A fitted model's guesses for known or invented materials

1. TaRh2Fe (P4/mmm): ML-r2SCAN intraband plasma frequency 4.9 eV
2. CsSb4Cl13 (I-4): ML-r2SCAN hole effective mass mp* 6 mₑ
3. Zr3Au2Ga4 (C2/m): ML-r2SCAN estimated band gap 0.0 eV
4. GdZnAlS4 (Imm2): ML-r2SCAN shear elastic modulus 32 GPa
5. CeCuIn2 (I4/mmm): ML-r2SCAN E_form -0.4 eV per atom
6. Nb2I2Cl (P-1): ML-r²SCAN+rVV10 average electron effective mass 3 mₑ
7. F-43m AlSb(110)/Fm-3m Ar(100) interface: ML-r²SCAN+rVV10 (remark: this method failed a lab check) work of separation (WoS) 0.1 J m⁻²
8. CsLiZnSe2 (I-4m2): ML-r2SCAN clamped-ion dielectric permittivity ε(∞) 4.7
9. La6IrGa2 (Amm2): ML-r2SCAN B0 43 GPa
10. amorphous zirconium aluminum silicon oxide (Zr0.49Al0.47Si0.04O1.765): ML-r²SCAN+rVV10 (remark: a learned potential made the glass) Young's modulus 142 GPa
11. Rb2GdScO4 (P2/m), (30-2) surface plane, from the bulk band edges: ML-r²SCAN+rVV10 ionization energy 3.6 eV
12. Ca-Cu metallic glass (15 at.% Cu, balance Ca): ML-r2SCAN (remark: a learned potential made the glass; the modulus is about 15% above a fully relaxed glass's) Young's modulus 19 GPa
13. Nd3GaSO5 (Aem2): ML-r2SCAN (remark: 4f levels left out) estimated band gap 2.9 eV
14. LiTbS2 (R-3m), (0001) surface plane, from the bulk band edges: ML-HSE06 (remark: 4f levels left out) ionization energy 5.2 eV
15. Na2Co(SeO4)2 (P-1): ML-r²SCAN+U average electron effective mass 0.6 mₑ
16. Sr21Al14SbN37 (Pa-3), (100) surface: ML-r2SCAN ionization energy 2.8 eV
17. La7Pd3 (P63mc): ML-r2SCAN E_form -0.5 eV per atom
18. β-(AlxGa1−x)2O3 (x = 0.125)–β-(AlxSc1−x)2O3 (x = 0.25) heterointerface on β-Ga2O3(−201): an ML model of a dielectric-dependent hybrid + SOC (remark: this method failed a lab check) barrier height for electrons going from the first layer to the second layer 1.2 eV
19. Sc3PtZn (I213), (100) surface: ML-r2SCAN workfunction 3.3 eV
20. Ag2GaBO4 (P-3m1): ML-r2SCAN average electron effective mass 0.5 mₑ
21. KMg5Pt2 (Immm): ML-r²SCAN+rVV10 intraband plasma frequency 5.1 eV
22. Tc3Al2Si4 (C2), (001) surface: ML-RPBE ΔE_N (RPBE) -0.5 eV
23. LiAl3Fe6Si8 (P1), neutral Va(Li) center, Li-rich: ML-r2SCAN formation energy E_f 1.0 eV
24. a-Si33.4Al3.7O44N18.9: an ML model of a learned potential ρ_mass 2.6 g/cm³
25. bilayer of GaSiTe: ML-r²SCAN+rVV10 (remark: this method failed a lab check) reversible work of separation per unit interface area 0.26 J m⁻²
26. Na2YPuS4 (P2/m): ML-HSE06 estimated band gap 2.2 eV
27. RbZnPuTe3 (Cmcm): ML-r²SCAN+rVV10 hole effective mass mp* 0.8 mₑ
28. cubic perovskite strontium metasilicate, F(O) center: ML-r²SCAN with HSE06 band edges (remark: further charges may be stable) (+/0) level relative to the valence band maximum 4.8 eV
29. BaCsThCu3Sb4 (P4/mbm): ML-r²SCAN+rVV10 B0 51 GPa
30. amorphous Si87Ti13 oxynitride with 33% N: ML-r2SCAN (remark: a learned potential made the glass) estimated electronic gap counting tail states 2.0 eV
31. Zn(OH)2 (zinc(II) hydroxide) (P-3m1): ML-HSE06 clamped-ion dielectric permittivity ε(∞) 2.9
32. a-Ag-Sb-S (40 at.% Sb and 6 at.% S, balance Ag): ML-r²SCAN with HSE06's shift (remark: a learned potential made the glass; this method failed a lab check) estimated Tauc gap energy ET 0.8 eV